crystal & functional & remark & electron barrier from the first layer into the second [eV] \\
\hline
In$_{0.5}$Al$_{0.1875}$Ga$_{0.3125}$As/MgSSe (56.25% Se) heterojunction, pseudomorphic on InAs(110) & ML-HSE06+SOC & this method failed a lab check & 0.98 \\
ZnSTe (12.5% Te)/HgZnS (12.5% Hg) heterojunction, pseudomorphic on GaAs(001) & ML-HSE06+SOC & this method failed a lab check & -0.30 \\
SiGe (18.75% Ge)/Ge heterojunction, pseudomorphic on Si$_{0.625}$Ge$_{0.375}$(001) & ML-HSE06+SOC & this method failed a lab check & 0.48 \\
Si0.6875Ge0.3125/Si0.125Ge0.875 on Ge(001) & ML-HSE06+SOC & this method failed a lab check & 0.54 \\
In$_{0.75}$Ga$_{0.25}$As$_{0.6875}$P$_{0.3125}$/InGaP (87.5% In) heterojunction, pseudomorphic on InP(001) & ML-HSE06+SOC & this method failed a lab check & 0.29 \\
AlGaSb (75% Al)/InGaP (50% In) heterojunction, pseudomorphic on In$_{0.75}$Al$_{0.25}$As(001) & ML-HSE06+SOC & this method failed a lab check & -0.62 \\
ZnSTe (50% Te)/AlAs heterojunction, pseudomorphic on GaAs(110) & ML-HSE06+SOC & this method failed a lab check & -0.22 \\
In$_{0.5}$Ga$_{0.5}$As$_{0.3125}$P$_{0.6875}$/In$_{0.125}$Al$_{0.3125}$Ga$_{0.5625}$As$_{0.8125}$Sb$_{0.1875}$ heterojunction, pseudomorphic on ZnSe(001) & ML-HSE06+SOC & this method failed a lab check & 0.22 \\
AlAs$_{0.75}$P$_{0.125}$Sb$_{0.125}$/In$_{0.1875}$Al$_{0.1875}$Ga$_{0.625}$As heterojunction, pseudomorphic on GaP$_{0.125}$Sb$_{0.875}$(110) & ML-HSE06+SOC & this method failed a lab check & -0.61 \\
Ga0.75Al0.25As/In0.9375Ga0.0625P on GaAs(001) & ML-HSE06+SOC & this method failed a lab check & -0.35 \\
InAsP (81.25% P)/Al$_{0.9375}$Ga$_{0.0625}$As$_{0.125}$Sb$_{0.875}$ heterojunction, pseudomorphic on InAs(001) & ML-HSE06+SOC & this method failed a lab check & 0.99 \\
Al0.125Ga0.875As/In0.5Ga0.5P on Ge(110) & ML-HSE06+SOC & this method failed a lab check & 0.08 \\